# Surrogate-model predictions for materials that may not exist

We ran ML-r2SCAN on Ag$_2$Pt$_7$ [P-31m] and found that its v$_l$ is 4.08 km/s. When NpO(AsO$_4$) [C2/c] is calculated with ML-r²SCAN shifted to the HSE06 gap, the refractive index in the long-wavelength limit is 1.86.